Estimates for ideal, clean interfaces

[ML-r2SCAN+rVV10] Li(100) (Im-3m) with a TaIr3(100) (Pm-3m) overlayer: work of separation = 3.35 J/m²
[ML-r2SCAN+rVV10] SrAg5(10-10) (P6/mmm) with a TiTe2(0001) (P-3m1) overlayer: work of separation = 1.24 J/m²
[ML-r2SCAN+rVV10] HfRu(100) (Pm-3m) with a La(111) (Fm-3m) overlayer: work of separation = 4.43 J/m²
[ML-r2SCAN+rVV10] Fm-3m NdTe(100) on Fm-3m ThN(111): work of separation = 1.68 J/m²
[ML-r2SCAN+rVV10] Nb3Au(100) (Pm-3n) with a MoSi2(101) (I4/mmm) overlayer: work of separation = 4.26 J/m²
[ML-r2SCAN+rVV10] RuSi(110) (P2_13) with a SrHg(100) (Pm-3m) overlayer (remark: this method failed a lab check: work of separation): work of separation = 2.34 J/m²
[ML-r2SCAN+rVV10] Hf3Si2(100) (P4/mbm) with a NbAu2(10-10) (P6/mmm) overlayer: work of separation = 4.81 J/m²
[ML-r2SCAN+rVV10] Sr3SiO5(110) (P4/ncc) with a LaPt2(111) (Fd-3m) overlayer (remark: this method failed a lab check: work of separation): work of separation = 1.69 J/m²
[ML-r2SCAN+rVV10] MgB4(101) (Pnma) with a ScPdSb(110) (F-43m) overlayer: work of separation = 1.95 J/m²
[ML-r2SCAN+rVV10] TlBr(110) (Pm-3m) with a HoRh(111) (Pm-3m) overlayer (remark: this method failed a lab check: work of separation): work of separation = 1.42 J/m²
[ML-r2SCAN+rVV10] P63/mmc MnAs(10-10) on Fm-3m ZrB12(100): work of separation = 2 J/m²
[ML-r2SCAN+rVV10] CoSn2(100) (I4/mcm) with a Nb2AlC(0001) (P6_3/mmc) overlayer: work of separation = 3.03 J/m²
[ML-r2SCAN+rVV10] Pm-3m Sc3InN(100) on Fm-3m NdSb(100): work of separation = 2.05 J/m²
[ML-r2SCAN+rVV10] Pm-3m ScAl3(100) on Pm-3m ScRh3(100): work of separation = 6.45 J/m²
[ML-r2SCAN+rVV10] Au(111) (Fm-3m) with an Ir(111) (Fm-3m) overlayer: work of separation = 3.26 J/m²
[ML-r2SCAN+rVV10] Fd-3m Ge(110) on P-3m1 CaMg2Bi2(0001): work of separation = 0.95 J/m²